A fitted model's guesses for known or invented materials (not simulated directly)

Gd$_2$Hf$_2$O$_7$ (space group Pmn2$_1$, No. 31) by ML-r²SCAN → vibrational free energy (50 K) 59 meV/atom
Sr$_{12}$Zr$_3$TiZn$_{24}$Au$_8$ (space group P3m1, No. 156) by ML-r²SCAN → absorption of a small sphere in water (700 to 1350 nm) 5.1 μm²/μm³
Sr$_2$SBr$_2$ (space group P$\bar{3}$m1, No. 164) by ML-r2SCAN+rVV10 shifted to the HSE06 gap → efficiency of an ideal solar cell 0.5 μm thick by direct absorption 0 %
orthorhombic perovskite-type YAlO$_3$(100) with a Ni(001) overlayer by ML-r2SCAN+rVV10 (remark: this method failed a lab check) → contact angle 114 degrees
FeNi$_2$ (space group Immm, No. 71) by ML-r²SCAN → permittivity at 633 nm (ε1) -6
ScV$_2$Ru$_3$ (space group P4/mmm, No. 123) by ML-r²SCAN → Young's modulus 254 GPa
ZnNi$_2$Ge$_3$O$_6$ (space group I4$_1$/amd, No. 141), at 300 K by ML-r2SCAN+U → median speed (heat carriers) 2.5 km/s
cubic Mg$_2$Si(110) grown on trigonal La$_2$O$_2$S(0001) by ML-r2SCAN+rVV10 → interface dipole 1.6 eV
Ba$_2$Sc$_2$Ge$_2$P (space group C2/m, No. 12) by ML-r²SCAN → resistivity times mean free path 53 ×10⁻¹⁶ Ω m²
TiV$_5$W$_2$ (space group I4/mmm, No. 139) by ML-r²SCAN → states at the Fermi level 1.2 per eV per atom
Au$_2$Ag$_3$Zn (space group Fmmm, No. 69) by ML-r²SCAN → reflectance (550 nm) 86 %
Sr$_3$Ca$_{12}$YRh$_4$ (space group P1, No. 1) by ML-r²SCAN → transverse sound speed 2.0 km/s
YOF (space group R$\bar{3}$m, No. 166), oxygen interstitial by ML-r2SCAN with HSE06 band edges (remark: further charges may be stable) → transition level below conduction band (+1/0) 5.6 eV
Y2O3 (space group P-3m1), (01-11) surface by ML-r²SCAN → estimated gap at face 4.4 eV
Zr$_5$Sc$_{14}$Al$_7$Ni$_7$Sn$_4$ (space group P$\bar{3}$m1, No. 164) by ML-r²SCAN → states at Fermi level 0.53 per eV per atom
LaMgSn$_4$Ge$_4$Pd$_2$ (space group P4/mmm, No. 123) by ML-r²SCAN → plasmonic quality −ε1/ε2 at 633 nm 0.4
Zr3Rh2Sn4 (space group C2/m) by ML-r²SCAN → reflectance (650 nm) 52 %
Sr$_2$Ge$_3$In (space group P$\bar{6}$m2, No. 187) by ML-r²SCAN → permittivity at 633 nm (ε1) 5
Ba$_{21}$Ca$_8$Sn$_3$Te$_{32}$ (space group C2/m, No. 12) by ML-r2SCAN+rVV10 → estimated band gap with spin-orbit coupling 1.6 eV
TlTaMo$_2$O$_8$ (space group Pnma, No. 62) by ML-r2SCAN+U and HSE06 → ionic permittivity 18
(110) MgCdHg$_2$Te$_4$ surface (space group I$\bar{4}$2m, No. 121) by ML-r2SCAN+rVV10 → estimated gap at face 0.7 eV
NiRu$_3$Rh$_2$ (space group P$\bar{1}$, No. 2) by ML-r²SCAN → spin polarisation of current -12 %
Ba$_{21}$Ta$_2$Sn$_7$N$_{10}$ (space group I4/mmm, No. 139) by ML-r²SCAN → bulk over shear modulus 1.7
Ba$_2$CrSe$_3$ (space group Pnma, No. 62) by ML-r2SCAN+rVV10 → colour CIELAB (L*) 48